{"compound": "InxGa1−xAs (x = 0.5)/Cd0.125Mg0.875S0.3125Se0.6875 on InP(001)", "method": "ML-HSE06 + SOC", "remark": "this method failed a lab check", "conduction band lineup (Cd0.125Mg0.875S0.3125Se0.6875 measured from In0.5Ga0.5As) [eV]": 0.9}